Estimates from a network trained on simulations for real and hypothetical materials (not simulated directly).

compound & space group & theory & effective hole mass parallel to the ab plane [m_e] \\
\hline
Cs2NaMg2H7 & I4/mmm, No. 139 & ML-r²SCAN & 0.97 \\
SrFe2O(GaO3)2 & R32, No. 155 & ML-r2SCAN+U & 10.7 \\